Machine-learning estimates, not calculations

Compound	Theory	Remark	Result
TbN (100) covered by Ca<sub>3</sub>SnO (100)	surrogate r2SCAN+rVV10	-	work of separation (WoS) 1.01 J/m²
BaWO<sub>4</sub> (001) covered by CaMg<sub>2</sub>Sb<sub>2</sub> (0001)	surrogate r2SCAN+rVV10	-	work of separation (WoS) 0.69 J/m²
InBr (010) covered by In (110)	surrogate r2SCAN+rVV10	this method failed a lab check: work of separation	work of separation (WoS) 0.44 J/m²
Ir (111) on top of NaF (001) (rock salt structure)	surrogate r2SCAN+rVV10	this method failed a lab check: a work of adhesion's change between two substrates	interfacial cleavage energy 0.48 J/m²
hexagonal MoTe<sub>2</sub> (0001) covered by LiGa (100)	surrogate r2SCAN+rVV10	this method failed a lab check: work of separation	work of separation (WoS) 0.41 J/m²
Pb(111) on CoSi(001) (FeSi structure)	surrogate r2SCAN+rVV10	this method has passed no lab check, and failed one on pairs that react	interfacial cleavage energy 1.62 J/m²
CaSO<sub>4</sub> (100) covered by MoSi<sub>2</sub> (101)	surrogate r2SCAN+rVV10	this method failed a lab check: work of separation	work of separation (WoS) 0.43 J/m²
Pmmn Cu3Al(021) on I4/mcm Ni2B(110)	surrogate r2SCAN+rVV10	-	work of separation (WoS) 3.75 J/m²
Fe<sub>3</sub>Al (100) covered by monoclinic MoO<sub>2</sub> (010)	surrogate r2SCAN+rVV10	-	work of separation (WoS) 2.89 J/m²
triclinic HfZrO<sub>4</sub> (101) [baddeleyite (-101)] covered by Ag<sub>3</sub>PS<sub>4</sub> (100)	surrogate r2SCAN+rVV10	-	work of separation (WoS) 0.81 J/m²
trigonal La<sub>2</sub>O<sub>3</sub> (0001) covered by SmRh (110)	surrogate r2SCAN+rVV10	this method failed a lab check: work of separation	work of separation (WoS) 1.5 J/m²
Cu<sub>2</sub>HgSiTe<sub>4</sub> (001) covered by TiAl<sub>3</sub> (001)	surrogate r2SCAN+rVV10	this method failed a lab check: work of separation	work of separation (WoS) 1.84 J/m²
Cr<sub>2</sub>AlC (0001) covered by ErAs (100)	surrogate r2SCAN+rVV10	-	work of separation (WoS) 2.79 J/m²
I4/mmm HfH2(101) on I4/mcm CuAl2(211)	surrogate r2SCAN+rVV10	-	work of separation (WoS) 2.18 J/m²
R-3m RbNdSe2(10-14) on I41/amd HfSiO4(101)	surrogate r2SCAN+rVV10	-	work of separation (WoS) 1.07 J/m²
ScPdSb (110) covered by TiAl (101)	surrogate r2SCAN+rVV10	this method failed a lab check: work of separation	work of separation (WoS) 2.5 J/m²